Approximate values from a learned model for possibly hypothetical materials (not calculations).

## C16H26Cl4N2O8Pt (space group P-1)
ML-r2SCAN+rVV10 results
effective mass (holes): 13.3 m_e

## Mg2 Mn1 O4 (space group Cmcm)
ML-HSE results
predicted E_g: 3.10 eV

## Al6 Ca7 O18 Zr1 (space group Immm), Si dopant on an Al site
ML-r2SCAN with HSE06 band edges results
remark: further charges may be stable
(0/−1) charge transition level above the VBM: 4.99 eV

## Mo2 Y1 (space group Fd-3m), V_Mo migration, path: the easiest
ML-r2SCAN on a learned potential's paths results
migration barrier: 1.02 eV

## Cl2 F6 Rb3 Sb1 (space group C2/m)
ML-r²SCAN results
electron band mass: 0.98 m_e

## cubic Ir(110)/cubic Li3Sb(111) interface
ML-r2SCAN+rVV10 with HSE06 band edges results
remark: this method failed a lab check
Φ_Bn: 0.55 eV

## Be1 Ca1 Te5 Y2 (space group Fmmm)
ML-r2SCAN+rVV10 results
isotopically pure average lattice thermal conductivity at 300 K (r2SCAN, BTE): 1.20 W m⁻¹ K⁻¹

## MnZn2O3 (space group Imm2), Zn vacancy, in the growth that favours it most
ML-r2SCAN with HSE06 band edges results
remark: further charges may be stable
formation energy ΔE_f with the Fermi level at the center of the bandgap: 3.03 eV

## As3 C3 Se4 V3 Y8 (space group P1)
ML-r2SCAN, quasi-harmonic to first order results
r²SCAN orientation-averaged coefficient of linear thermal expansion at 300 K: 9.2 ×10⁻⁶ K⁻¹

## cubic LaZn(100)/hexagonal AlN(10-10) interface
ML-r2SCAN+rVV10 with HSE06 band edges results
remark: this method failed a lab check
Φ_Bn: 2.66 eV

## Cu1 Hf1 S2 Se1 Tl1 (130) surface (space group Cmcm)
ML-r²SCAN results
E_vac − E_VBM: 4.86 eV

## ordered Ga0.75Al0.25As0.0625P0.9375 (space group R3m), vanadium dopant on a Ga site, Δμ at the growth limit of lowest defect ΔH_f
ML-r2SCAN+rVV10 with HSE06 band edges results
remark: further charges may be stable
formation energy ΔE_f with the Fermi level at the center of the bandgap: 1.49 eV

## Bi3Ir on a-HfSiO4
ML-r²SCAN results
remark: a learned potential made the glass; this method failed a lab check
eWF: 4.35 eV

## zirconium(IV) oxide (space group P2_1/c), Nb dopant on a Zr site
ML-HSE results
remark: further charges may be stable
(0/−1) charge transition level above the VBM: 4.38 eV

## MnCl2·2H2O (space group C2/m), (11-1) surface, from the bulk band edges
ML-r2SCAN+U+rVV10 results
E_vac − E_VBM: 6.91 eV

## cadmium aluminum sulfide (012) surface (space group Pc)
ML-r2SCAN+rVV10 results
surface energy per unit area: 0.71 J/m^2

## hexagonal YCu5(10-10) with a hexagonal Ru(0001) overlayer
ML-r2SCAN+rVV10 results
remark: this method failed a lab check
work of separation per unit area: 3.74 J/m^2

## amorphous Ge31La4Te58Se7
ML-r2SCAN+rVV10 results
remark: a learned potential made the glass
density: 5.36 g/cc

## Ir1 Si3 Tc1 (space group P2_1)
ML-r²SCAN results
static dielectric constant ε_0: 50.5

## CaLaYBi8Au6 (space group P4mm)
ML-r2SCAN+rVV10, quasi-harmonic to first order results
r²SCAN orientation-averaged coefficient of linear thermal expansion at 300 K: 16.0 ×10⁻⁶ K⁻¹

## ordered AcAsTe1.5S0.5 (space group C2)
ML-r²SCAN results
static dielectric constant ε_0: 29.2

## Cu2 Ga7 Ru1 (103) surface (space group P4/mnc)
ML-r²SCAN results
surface energy per unit area: 1.04 J/m^2

## Cr2 Mn1 S1 Se3 (space group Cm)
ML-r²SCAN results
remark: without LO-TO splitting
highest phonon wavenumber at q = 0 (without LO–TO splitting): 332 cm-1

## In0.1875Al0.1875Ga0.625P/In0.125Al0.125Ga0.75P on GaSb(001)
ML-HSE06 + spin-orbit coupling results
remark: this method failed a lab check
ΔE_c (In0.125Al0.125Ga0.75P relative to In0.1875Al0.1875Ga0.625P): -0.06 eV